Properties predicted by machine learning for materials that may not exist.

the β-(AlxGa1−x)2O3 (x = 0.75)–β-AlInxGa1−xO3 (x = 0.5) heterointerface, strained to β-Ga2O3 (010) was studied in an ML model of a dielectric-dependent hybrid + spin-orbit coupling (remark: this method failed a lab check), where its conduction-band offset (second layer minus the first layer) equals -1.44 eV.
Within ML-r2SCAN, Ag9Ge2B9SeS24 (R-3m) (remark: without LO-TO splitting) is found to have a top zone-centre optical mode of 806 cm⁻¹.
Ba2ZnB6O12 (P-1) was studied in ML-r2SCAN, where its modulus of rigidity (G) equals 23.4 GPa.
TiTa2O7 (P-1) was studied in ML-r2SCAN, where its ΔHf equals -3.15 eV/atom.
BaMgSiBi (P31m) was studied in ML-r²SCAN+rVV10, where its bulk modulus equals 39.3 GPa.
Within ML-r2SCAN, NaCa3TaS6 (R-3c) is found to have an effective mass of a hole (m*h) of 1.27 m_0.
Within ML-r²SCAN with HSE06 band edges, an Y3Si5/α-Ga2O3(0001) Schottky contact (remark: this method failed a lab check) is found to have an n-type Schottky barrier of 0.03 eV.
a Cu2As/AlGaN2(000-1) Schottky contact was studied in ML-r²SCAN with HSE06 band edges (remark: this method failed a lab check), where its n-type Schottky barrier equals 2.82 eV.
a (10-10)-oriented CaFe2 surface (P6_3/mmc) was studied in ML-r2SCAN, where its work function equals 2.72 eV.
TiSi2(111) [Fddd]/PbTiO3(100) [Pm-3m], fit 2 was studied in ML-r²SCAN+rVV10 (remark: this method failed a lab check), where its interface separation energy equals 1.21 J/m2.
Within ML-r²SCAN+rVV10, HfP2Po (Pm) is found to have a plasma frequency of 1.26 eV.
Within ML-HSE06, N on O's site in Hg2GeO4 (Fddd) (remark: further charges may be stable) is found to have an acceptor ionization energy (0/-) of 1.71 eV.
Within ML-r²SCAN with HSE06's shift, Hf0.45Si0.3Al0.25O1.875 glass (remark: a learned potential made the glass; this method failed a lab check) is found to have an estimated optical band gap (Tauc) of 5.90 eV.
Within ML-r²SCAN+rVV10 with HSE06 band edges, a C_As center in K2LiInAs2 (Cmce) (remark: further charges may be stable) is found to have an acceptor ionization energy (0/-) of 0.73 eV.
Within ML-r²SCAN+rVV10 with HSE06 band edges, a TiAl3(001) [I4/mmm] contact to SrCl2(111) [Fm-3m] (remark: this method failed a lab check) is found to have an n-type Schottky barrier of 1.98 eV.
Within an ML model of the study of adsorption in HSE06+D4 (starting from r²SCAN's structures), a (10-11)-oriented VMn3B2 surface (P6/mmm) is found to have a H* adsorption energy ΔE_ads (hybrid DFT, HSE06+D4) of -1.04 eV.
The (0001) surface of Ca7H12Cl2 (P-6) was studied in ML-r2SCAN, where its IP equals 5.68 eV.
Within ML-r²SCAN+rVV10 with HSE06 band edges, Ir(001) on Li2SiO3(100) (lithium metasilicate structure) is found to have an n-type Schottky barrier of 3.63 eV.
Within ML-r²SCAN+rVV10 with HSE06 band edges, Bi4Te3(10-14) [R-3m]/Ge4As2Te7(0001) [R-3m] is found to have a valence-band offset (film minus the substrate) of 0.01 eV.
amorphous SiO2/HfO2 with a mixed-oxide dipole layer (75% In, 25% Ta) was studied in ML-r2SCAN (remark: a learned potential made the glass; this method failed a lab check; the HfO2 is largely crystalline), where its threshold voltage shift equals -0.116 V.
Within ML-r²SCAN+rVV10, Ba6Pt2P (C2/m) is found to have a ΔHf of -0.74 eV/atom.
Li2MnSiO4 (Pc) was studied in ML-HSE06, where its ε_inf equals 2.75.
TePb2WO8 (P-1) was studied in ML-r2SCAN, where its bulk modulus equals 76 GPa.
a CuAu(101)/δ-MoN-structured MoN(0001) stack was studied in ML-r²SCAN+rVV10 (remark: this method failed a lab check), where its work of interfacial separation per unit area equals 2.19 J/m2.
Within ML-r2SCAN, Ba2In2O5 (C2/m) is found to have an effective mass of a hole (m*h) of 1.65 m_0.
Within ML-r²SCAN+rVV10, the (130) surface of LaHfO3F (Cc) is found to have an IP of 5.87 eV.
glassy Fe0.58Ga0.09Zr0.09B0.24 was studied in ML-r2SCAN (remark: a learned potential made the glass), where its mass per unit volume equals 7.16 g/cm^3.
SnF4(001) [I4/mmm]/IrP3(110) [Im-3], fit 3 was studied in ML-r²SCAN+rVV10 (remark: this method failed a lab check), where its interface separation energy equals 0.71 J/m2.
Sc4InB5I2O22 (Cmmm) (at 300 K) was studied in ML-r2SCAN, where its κ_lat without phonon-isotope scattering equals 10.8 W m⁻¹ K⁻¹.
The (111) surface of Sr3PbGa8S16 (Fddd) was studied in ML-r2SCAN, where its surface energy γ equals 0.50 J/m2.
Within ML-r²SCAN, from the Fermi surface, LuScTa2Nb2S12 (P4/mmm) is found to have an average unscreened plasma frequency of 2.75 eV.
ML WSe2 on a W(100) electrode was studied in ML-r²SCAN+rVV10 with HSE06 band edges (remark: this method failed a lab check), where its n-type Schottky barrier equals 0.70 eV.